ML estimates for real and hypothetical materials (not simulated directly):

GeSeS (C2/m, #12); ML-r²SCAN + SOC; spin splitting ΔCB 0.0 meV
La2GaAl (Pmma); ML-DFT-r2SCAN; reflectivity for light of wavelength 633 nm 61.3 %
Ti7PtBa2 (P-4m2, #115); ML-DFT-r2SCAN; density of states at the Fermi level 0.87 per eV per atom
SnAlGa14 (P2/m, #10); ML-DFT-r2SCAN; cohesive energy per atom with spin-orbit coupling (SOC) 2.70 eV/atom
C10H12Cl2N2Sb (P-1, #2); ML-r²SCAN+rVV10; C13 9 GPa
La8Mn3V9Tc8 (P1); ML-DFT-r2SCAN; mean atomic volume 19.9 A^3/atom
Ga2ZnSeS3 (I-4, #82); ML-r²SCAN+rVV10 and r²SCAN; h⁺ polaron binding energy 41 meV
InCrBr4 (C2/m, #12); ML-r²SCAN + SOC; linear spin-splitting coefficient of the conduction band 0.0000 eV Å
Ir3LaSi2 (Imma, #74); ML-DFT-r2SCAN; solar absorptance of an opaque sample 48.3 %
hafnium molybdate (Pmmm, #47); ML-r²SCAN shifted to the HSE06 gap; constringence 25.6
Ru2NiBa4 (C2/m, #12); ML-DFT-r2SCAN; interband ε2 at 3 eV 10.9
K2Ca2YErCl12 (Pbcm); ML-r²SCAN shifted to the HSE06 gap + SOC; refractive index at 589 nm for light polarized along c 1.70
WCaSrBaO6 (P-1, #2); ML-r²SCAN + SOC; SOC-corrected r2SCAN band gap 3.45 eV
AuSi3 (I4/mmm, #139); ML-DFT-r2SCAN; cohesive energy per atom with spin-orbit coupling (SOC) 4.12 eV/atom
Nb2AgO2F3 (C2/m); ML-DFT-r2SCAN; mean atomic volume 13.8 A^3/atom
MoAl3Zn2S8 (R-3m, #166); ML-DFT-r2SCAN; DOS effective mass md* of the conduction band 1.28 m0